# Surrogate-model predictions for possibly hypothetical materials (not simulated directly)

## BaCa21W7O43 (P21/c)
ML-DFT-r2SCAN results
total (electronic + ionic) dielectric constant: 23.3